{"compound": "Ti12Zn3Ga", "space_group": "P4/mmm", "method": "ML-r2SCAN meta-GGA", "electronic density of states at the Fermi level N(E_F) [per eV per atom]": 0.83}